Task: estimate the ML-HSE06 + spin-orbit coupling result for the Al0.375In0.625P–Ga0.8125Al0.1875P heterointerface, coherently strained to (001)-oriented GaAs (remark: this method failed a lab check).
Answer: CBO (second layer relative to the first layer) -0.28 eV

Task: estimate the ML-r²SCAN result for Y5V2P3N5 (P4/mmm, No. 123).
Answer: bulk modulus 131 GPa

Q: What does ML-r²SCAN give for YPtSi2 (Cmcm, No. 63)?
A: The formation energy from the elements is -1.03 eV per atom.

Q: What does ML-HSE06 give for SrLa4ON4 (I4)?
A: The formation energy from the elements is -1.64 eV per atom.

Task: estimate the ML-PBEsol result for BaHg2In2 (I4/mmm, No. 139).
Answer: electrical resistivity at 300 K 22.1 uOhm cm

Q: What does ML-HSE06 + spin-orbit coupling give for the Cd0.25Mg0.75S0.9375Se0.0625–Al0.5In0.5P heterointerface, coherently strained to (110)-oriented GaAs (remark: this method failed a lab check)?
A: The VBO (first layer relative to the second layer) is -1.47 eV.

Task: estimate the ML-r²SCAN result for the VNi2Ga/c-BN(001) interface.
Answer: energy per unit interface area 4.04 J m⁻²

Task: estimate the ML-r²SCAN result for Cu6GaGe (P-6m2, No. 187).
Answer: intraband plasma frequency 7.31 eV

Q: What does ML-HSE06 give for CuTaTe2 (P6_3mc, No. 186)?
A: The estimated band gap is 0.00 eV.

Q: What does ML-r²SCAN give for Cd on InAs(110)?
A: The energy per unit interface area is 0.48 J m⁻².

Task: estimate the ML-r2SCAN+rVV10 result for Ca2AgSb2 (C2/m, No. 12).
Answer: estimated band gap 0.00 eV

Task: estimate the ML-r2SCAN+U result for MnBiSbO4 (Pcca, No. 54).
Answer: bulk modulus 57 GPa

Q: What does ML-HSE06 give for Ti2GeO6 (P2/c, No. 13)?
A: The estimated band gap is 4.05 eV.

Q: What does ML-r2SCAN+rVV10 with HSE06 band edges give for the ZrGeO4(112) (I4_1/a)/Ba2SnO4(001) (I4/mmm) heterojunction?
A: The VBO (film relative to the substrate) is -0.76 eV.

Task: estimate the ML-r2SCAN+rVV10 result for monolayer Bi2Te3 supported on TiS2.
Answer: Wad (unrelaxed) 0.26 J m⁻²

Q: What does ML-r²SCAN give for Pd8AsP2 (C2/m, No. 12)?
A: The bulk modulus is 160 GPa.

Task: estimate the ML model of a dielectric-dependent hybrid + spin-orbit coupling result for KTa0.75Nb0.25O3/KNbO3 on Y0.5Bi0.5Al0.25Sc0.75O3(001) (remark: this method failed a lab check).
Answer: CBO (second layer relative to the first layer) -0.44 eV

Task: estimate the ML-r2SCAN+D3 result for non-crystalline AlGeSiSeS (atomic ratio Al:Ge:Si:Se:S = 7:22:19:26:26) (remark: a learned potential made the glass).
Answer: formation energy per atom -0.36 eV per atom

Task: estimate the ML-r²SCAN result for Fe2ThO4 (I4_1/a, No. 88).
Answer: bulk modulus 161 GPa

Q: What does ML-r²SCAN give for ScCoSnAu4 (P4/mmm, No. 123)?
A: The intraband plasma frequency is 4.02 eV.

Task: estimate the ML-HSE06 + spin-orbit coupling result for the InP–In0.1875Al0.3125Ga0.5As0.8125P0.1875 heterointerface, coherently strained to (001)-oriented InP (remark: this method failed a lab check).
Answer: VBO (first layer relative to the second layer) -0.36 eV

Q: What does ML-r2SCAN with hybrid band edges give for amorphous Ta0.9Al0.1O1.75N0.44 on 4H-SiC (remark: a learned potential made the glass; this method failed a lab check)?
A: The electron injection barrier is -0.08 eV.

Task: estimate the ML-HSE06 result for Mn5CuIrAu2S12 (Fd-3m, No. 227).
Answer: estimated band gap 0.00 eV

Task: estimate the ML-r²SCAN result for Hf7WO16 (P1, No. 1).
Answer: formation energy from the elements -3.54 eV per atom